These calculated values have been blurred a little, so none is exact.

Here the complex binding energy (neutral defects, isolated defects minus complex) for a defect pair of Ca replacing Y and Ca replacing Y in C-type yttrium oxide is given by approximate DFT-HSE06 as 0.3 eV.
We report the approximate DFT-HSE06 complex binding energy (neutral defects, isolated defects minus complex) for a defect pair of O replacing N and C replacing N in c-boron nitride as 4.8 eV.
The approximate DFT-HSE06 prediction for the complex binding energy (neutral defects, isolated defects minus complex) of Al on Hf's site next to interstitial Cu in monoclinic HfO2 (P21/c) is about 5.06 eV.
Note that the approximate DFT-HSE06 complex binding energy (neutral defects, isolated defects minus complex) for a defect pair of Ti replacing Hf and Mg replacing Hf in ferroelectric orthorhombic hafnium oxide (remark: the host may rearrange around Mg_Hf–Ti_Hf(0); the host may rearrange around Mg_Hf(0)) is about 0.90 eV.
The complex binding energy (neutral defects, isolated defects minus complex) that approximate DFT-HSE06 assigns to a defect pair of a vacant Sn site and a vacant Sn site in tetragonal tin monoxide (remark: the host may rearrange around v_Sn–v_Sn(-2)) is -0.07 eV.
We report the approximate DFT-HSE06 complex binding energy (neutral defects, isolated defects minus complex) for a defect pair of Y replacing Hf and Ba replacing Hf in monoclinic hafnium oxide (P2₁/c, #14) (remark: Ba_Hf–Y_Hf(0) has rearranged away from the named sites; the host may rearrange around Ba_Hf–Y_Hf(0); the host may rearrange around Ba_Hf(0)) as 0.67 eV.
[approximate DFT-HSE06] The complex binding energy (neutral defects, isolated defects minus complex) for a defect pair of a vacant Al site and Be replacing Al in zincblende aluminum arsenide (F4̄3m, #216) (remark: the host may rearrange around Be_Al–v_Al(0); Be_Al–v_Al can rearrange into a lower defect; v_Al can rearrange into a lower defect) is about 0.7 eV.
The approximate DFT-HSE06 data give the complex binding energy (neutral defects, isolated defects minus complex) for Be on Ga's site next to Be on Ga's site in zinc-blende GaAs (F-43m) as about -0.30 eV.
The complex binding energy (neutral defects, isolated defects minus complex) that approximate DFT-HSE06 assigns to Al on Zn's site next to Si on Zn's site in wurtzite ZnO (P63mc) is about -1.33 eV.
